Estimated by a model fitted to DFT

With ML-r²SCAN+rVV10, we obtain for NaScO₂(101̄4) (R3̄m) covered by Pt₅Se₄(001) (P2₁/c) (remark: this method failed a lab check: work of separation) a work of separation of 0.52 J/m².
With ML-r²SCAN+rVV10, we obtain for Ba₂ZnBi₂(011) (Ibam) covered by HfMo₂(110) (Fd3̄m) (remark: this method failed a lab check: work of separation) a work of separation of 2.05 J/m².
Calculations on the ZrSi(111)/Rh(111) interface with ML-r²SCAN+rVV10 (remark: this method has passed no lab check, and failed one on pairs that react) yield a work of separation of 4.44 J/m².
With ML-r²SCAN+rVV10, we obtain for P6/mmm YCo5(0001) on Fm-3m Al(111) a work of separation of 4.76 J/m².